Surrogate-model predictions

With ML-predicted r2SCAN+rVV10, we obtain for P63/mmc PdTe(10-10)/Pa-3 MgTe2(110) (remark: this method failed a lab check: work of separation) a work of separation of 0.65 J/m².
With ML-predicted r2SCAN+rVV10, we obtain for Fm-3m Pd(111)/P42/mnm SnO2(101) (remark: this method failed a lab check: work of separation) a work of separation of 2.07 J/m².
Calculations on R-3c LaCuO3(01-12)/Ia-3d Y3Al5O12(100) with ML-predicted r2SCAN+rVV10 (remark: this method failed a lab check: work of separation) yield a work of separation of 1.52 J/m².
With ML-predicted r2SCAN+rVV10, we obtain for RuAl(110) on top of Nb2O5(110) (B-type pentoxide structure) (remark: this method failed a lab check: a work of adhesion's change between two substrates) a work of separation of 1.33 J/m².
With ML-predicted r2SCAN+rVV10, we obtain for Pm-3m TbHg(111)/Fm-3m Pt(100) a work of separation of 4.56 J/m².
With ML-predicted r2SCAN+rVV10, we obtain for Im-3m Mo(111) on R-3m As(0001) a work of separation of 2.68 J/m².
Calculations on I4/mcm CoSn2(100)/Pm-3m ZrIr3(111) with ML-predicted r2SCAN+rVV10 yield a work of separation of 2.73 J/m².
Calculations on I4/mcm Hf2Si(211) on Fm-3m Ag(100) with ML-predicted r2SCAN+rVV10 yield a work of separation of 2.64 J/m².
Calculations on P63/mmc Mg(0001)/I4/mmm La2BiO2(103) with ML-predicted r2SCAN+rVV10 yield a work of separation of 0.94 J/m².
Calculations on Fd-3m YRh2(100)/Pnma HfSi(210) with ML-predicted r2SCAN+rVV10 yield a work of separation of 3.3 J/m².
Calculations on P41212 Ti5Si4(001) on Fm-3m PbS(100) with ML-predicted r2SCAN+rVV10 (remark: this method failed a lab check: work of separation) yield a work of separation of 1.94 J/m².
With ML-predicted r2SCAN+rVV10, we obtain for P63/mmc Ti2GaN(0001) on I4/mmm Pt2Si(101) a work of separation of 4.41 J/m².
With ML-predicted r2SCAN+rVV10, we obtain for Immm V3B4(001)/Pm-3m TiRe(100) a work of separation of 8.85 J/m².
With ML-predicted r2SCAN+rVV10, we obtain for P6/mmm YSi2(10-10) on R-3m Ba3Nb2O8(01-12) (remark: this method failed a lab check: work of separation) a work of separation of 0.63 J/m².
Calculations on P4/mmm TaRu(110)/Fm-3m LaSb(100) with ML-predicted r2SCAN+rVV10 yield a work of separation of 2.3 J/m².
With ML-predicted r2SCAN+rVV10, we obtain for Fm-3m Na2Se(110) on P3221 CaIr2P2(10-10) a work of separation of 1 J/m².
Calculations on P63/mmc Zr(10-11) on Fm-3m Ir(111) with ML-predicted r2SCAN+rVV10 yield a work of separation of 5.67 J/m².
Calculations on P-3m1 MgBr2(0001)/Cmcm TlI(001) with ML-predicted r2SCAN+rVV10 yield a work of separation of 0.19 J/m².
With ML-predicted r2SCAN+rVV10, we obtain for P63/mmc Zr(10-10)/P63/mmc Cr2AlC(0001) a work of separation of 4.42 J/m².
Calculations on Fd-3m Ca2Nb2O7(110) on R-3m RbDyO2(10-14) with ML-predicted r2SCAN+rVV10 yield a work of separation of 0.96 J/m².
Calculations on P21/m ZrS3(001)/P-3m1 La2O2S(0001) with ML-predicted r2SCAN+rVV10 yield a work of separation of 0.44 J/m².
With ML-predicted r2SCAN+rVV10, we obtain for Fm-3m HoAs(100) on P63/mmc V2GaC(0001) a work of separation of 2.66 J/m².
With ML-predicted r2SCAN+rVV10, we obtain for Fd-3m La2Sn2O7(100) on I-4 Cu2ZnSnS4(100) a work of separation of 1.12 J/m².
With ML-predicted r2SCAN+rVV10, we obtain for Fd-3m ZrW2(100) on R-3 CaSnO3(10-14) (remark: this method failed a lab check: work of separation) a work of separation of 2.72 J/m².